Estimates for ideal, clean interfaces

With ML-estimated r2SCAN+rVV10, we obtain for a Cu(111) coating on Mo$_2$C(110) (remark: this method has passed no lab check, and failed one on pairs that react) an interfacial work of separation of 3.34 J/m2.